* ErPO4 [I41/amd]: ML-DFT-r2SCAN mh 2.9 m0
* LuSc on amorphous Al2O3: ML-DFT-r2SCAN (remark: a learned potential made the glass) unrelaxed work of separation 4.6 J/m^2
* K2Sm2Cd3SiO9 [Pc, monoclinic]: ML-DFT-r2SCAN total (electronic + ionic) dielectric constant 12
* HfTi2Te3O15 [F-43m, cubic]: ML-r2SCAN+rVV10 predicted energy gap 2.5 eV
* Au2(SeO3)2(SeO4) [Cmc2_1, orthorhombic], P_{Se} defect: an ML model of the study of a defect (r2SCAN+rVV10, against HSE06's band edges) (remark: further charges may be stable) energy of formation of the defect with the Fermi energy at the gap centre, in the growth limit that favours it 1.6 eV
* amorphous Ni74H26 at 2.646 g/cm³: ML-r2SCAN+rVV10 (remark: a learned potential made the glass) E_form 0.3 eV per atom
* amorphous Ge0.34Sb0.11S0.55: ML-r2SCAN+D3 (remark: a learned potential made the glass) predicted Eg (without band tails) 1.8 eV
* V6PdMg [Pm-3, cubic]: ML-DFT-r2SCAN G-modulus 69 GPa